{"compound": "trigonal RbNa2In3W6O24", "space_group": "P-3m1", "method": "ML-r²SCAN", "electronic polarizability [Å³ per formula unit]": 49.2}
{"compound": "orthorhombic Y2TiO5", "space_group": "Pnma", "method": "ML-HSE06", "electronic polarizability [Å³ per formula unit]": 12.5}
{"compound": "rhombohedral Ba4NiO6", "space_group": "R-3c", "method": "ML-HSE06", "electronic polarizability [Å³ per formula unit]": 24.2}
{"compound": "Sr2Rb2NiO2Se2", "space_group": "I4/mmm", "method": "ML-HSE06", "electronic polarizability [Å³ per formula unit]": 25.2}
{"compound": "monoclinic Cd4TiIrO8", "space_group": "P21", "method": "ML-HSE06", "electronic polarizability [Å³ per formula unit]": 26.2}
{"compound": "SrGaB6O7F7", "space_group": "Pm", "method": "ML-HSE06", "electronic polarizability [Å³ per formula unit]": 18.5}
{"compound": "orthorhombic Fe3CO4F2", "space_group": "Pnma", "method": "ML-r²SCAN", "electronic polarizability [Å³ per formula unit]": 11.0}
{"compound": "rhombohedral Cr2(CO2)3", "space_group": "R-3c", "method": "ML-HSE06", "electronic polarizability [Å³ per formula unit]": 13.3}